Rough figures, taken from calculations and perturbed at random.

When a fluorine–vacancy defect pair (F_O–V_Zr) in monoclinic zirconia (P21/c) (remark: the host may rearrange around F_O–v_Zr(+1); the host may rearrange around F_O–v_Zr(0); F_O–v_Zr can rearrange into a lower defect) is treated with approximate r2SCAN, the (0/+) charge transition level above the VBM is 0.6 eV.
Within the approximate r2SCAN with HSE06 band edges approximation, the n-type Schottky barrier for PdSi/Si(111), with O segregation (remark: this method failed its lab check) takes the value 0.39 eV.
When a vertical WTeSe/BiTeI heterostructure of monolayers is treated with approximate r2SCAN+rVV10 with HSE06 band edges, the conduction-band offset (top layer minus the bottom layer) is about 0.68 eV.
Question: For a vacancy–hydrogen defect pair (V_P–H_i) in zincblende gallium phosphide (F-43m) (remark: v_P–H_i can rearrange into a lower defect), what is the metastable (+/2+) charge transition level below the CBM in approximate HSE06? Answer: 1.0 eV.
Turning to GaRe on amorphous ZrO2 (remark: a learned potential made the glass), the approximate r2SCAN unrelaxed Wad amounts to 0.19 J m-2.
The approximate HSE06+SOC data give the E_seg relative to the bulk for the Al-on-Si defect in atomic layer 2 (site 3, next to 4 Si atoms) of the Si/amorphous Ni0.50Si0.50 junction, sample 4 as -0.26 eV.
Note on vacancy-mediated sulfur diffusion on the oxygen sublattice in wurtzite beryllium oxide (P63mc, neutral) (remark: At the highest saddle the closed shell isn't the lowest electronic state): maximum saddle-point energy of jumps in which the solute moves with approximate HSE06 is about 4.56 eV.
We report the approximate r2SCAN+rVV10 interfacial work of separation for SrTiO3(100) covered by Sc5Si3(10-10) (remark: this method failed a lab check: work of separation) as about 2.9 J m-2.
